- a-SiO2/a-HfO2 interface with Eu–Ho oxide interlayer (cation ratio 50:50): ML-r2SCAN meta-GGA (remark: a learned potential made the glass; this method failed a lab check; the HfO2 is largely crystalline) ΔVth -0.39 V